Machine-learning estimates, not calculations

1. Fm-3m CsH(100) on P63/mmc MoS2(0001): ML-predicted r2SCAN+rVV10 work of separation 0.28 J m⁻²
2. film of P63/mcm Nb5N6(0001) on C2/m niobium diarsenide (10-1): ML-predicted r2SCAN+rVV10 work of separation 2.19 J m⁻²
3. film of I4/mmm molybdenum disilicide (101) on Immm Nb3B4(001): ML-predicted r2SCAN+rVV10 work of separation 4.07 J m⁻²
4. Pmmn CuTe(001) on Cmcm Ca3VN3(001): ML-predicted r2SCAN+rVV10 (remark: this method failed a lab check: work of separation) work of separation 1.01 J m⁻²
5. film of P21/c hafnium oxide (10-1) on Cmmm cadmium uranate (010): ML-predicted r2SCAN+rVV10 work of separation 1.2 J m⁻²
6. P63/mmc MoS2(0001) on F-43m InAs(111)A: ML-predicted r2SCAN+rVV10 work of separation 0.3 J m⁻²
7. film of Cmcm Pd3Te2(010) on P63/mmc Nb2AlC(0001): ML-predicted r2SCAN+rVV10 work of separation 3.62 J m⁻²
8. film of Pnma titanium monosilicide (001) on Pmn21 AgCd2GaS4(100): ML-predicted r2SCAN+rVV10 (remark: this method failed a lab check: work of separation) work of separation 1.22 J m⁻²
9. P42/mnm CrO2(100) on I4/mcm V5Si3(110): ML-predicted r2SCAN+rVV10 work of separation 3.67 J m⁻²
10. film of Cmcm zirconium disilicide (010) on Pm-3m YZn(100): ML-predicted r2SCAN+rVV10 work of separation 3.94 J m⁻²
11. F-43m LiZnN(100) on I222 Ag2BaSnS4(001): ML-predicted r2SCAN+rVV10 work of separation 1.02 J m⁻²
12. I4/mcm Zr2Si(001) on P42/mnm IrO2(100): ML-predicted r2SCAN+rVV10 work of separation 6.38 J m⁻²
13. film of P42/mnm molybdenum dioxide (001) on Pnma SrCaSn(100): ML-predicted r2SCAN+rVV10 (remark: this method failed a lab check: work of separation) work of separation 1.74 J m⁻²
14. film of Fm-3m copper(111) on I4/mcm Nb5Ge3(101): ML-predicted r2SCAN+rVV10 work of separation 3.05 J m⁻²
15. film of Fm-3m silver(111) on I4/mcm pentaniobium trisilicide (110): ML-predicted r2SCAN+rVV10 work of separation 2.73 J m⁻²
16. film of P4/nmm barium hydride chloride (101) on Fm-3m rubidium hydride (100): ML-predicted r2SCAN+rVV10 work of separation 0.27 J m⁻²
17. film of Fm-3m palladium(111) on P-3m1 calcium iodide (0001): ML-predicted r2SCAN+rVV10 (remark: this method failed a lab check: work of separation) work of separation 0.56 J m⁻²
18. silica(110) (rutile structure)–nickel(111) interface: ML-predicted r2SCAN+rVV10 (remark: this method failed a lab check: a work of adhesion's change between two substrates) work of separation 1.18 J m⁻²
19. magnesium tungstate (−111) (wolframite structure)–CuZn(110) interface: ML-predicted r2SCAN+rVV10 (remark: this method failed a lab check: a work of adhesion's change between two substrates) work of separation 0.74 J m⁻²
20. film of P6222 tantalum digermanide (10-10) on P4/mmm NbIr(101): ML-predicted r2SCAN+rVV10 work of separation 3.67 J m⁻²
21. film of Pbam lead zirconate (001) on P4/nmm lead chlorofluoride (001): ML-predicted r2SCAN+rVV10 work of separation 1.01 J m⁻²
22. Pnnm CuSe2(001) on Fm-3m SrO(100): ML-predicted r2SCAN+rVV10 (remark: this method failed a lab check: work of separation) work of separation 0.52 J m⁻²
23. film of R-3m barium orthovanadate (0001) on P41212 tellurium dioxide (101): ML-predicted r2SCAN+rVV10 work of separation 0.59 J m⁻²
24. film of P-62m Pd2Ge(10-10) on Pm-3m HoHg(111): ML-predicted r2SCAN+rVV10 work of separation 3.09 J m⁻²